# Surrogate-model predictions for known or invented materials

We ran ML-r2SCAN meta-GGA on Ba3TiO4(O2) (space group R3c) and found that its m_e* is 3.3 m_0.
When Bi3InSe6 (space group No. 11) is calculated with ML-r2SCAN+rVV10 (remark: without LO-TO splitting), the top zone-centre optical mode is 200 cm⁻¹.
We ran ML-HSE06 hybrid DFT on Ba2BN2F (space group Pnma) and found that its estimated bandgap energy is 3.60 eV.
When an In0.25Al0.0625Ga0.6875Sb/InAlSb (6.25% In) heterostructure (substrate: InAs(001)) is calculated with ML-HSE06+SOC (remark: this method failed a lab check), the conduction band offset of In0.0625Al0.9375Sb with respect to In0.25Al0.0625Ga0.6875Sb is 0.42 eV.
When TaS2/ZnO(000-1) is calculated with ML-r2SCAN meta-GGA, the interfacial energy σ is 0.22 J m⁻².
When amorphous HfO2-doped Ta2O5 (13.1 mol% HfO2) is calculated with ML-r2SCAN+rVV10 (remark: a learned potential made the glass), the formation energy per atom (E_form) is -3.07 eV per atom.
We ran ML-r2SCAN+rVV10 on Pd(111) bonded to TaN-terminated TaN(10−11) (tungsten carbide type) (remark: this method failed a lab check) and found that its work of separation W_sep is 3.79 J m⁻².
When Sr4Bi2S (space group I-42d) is calculated with ML-r2SCAN meta-GGA, the estimated bandgap energy is 1.26 eV.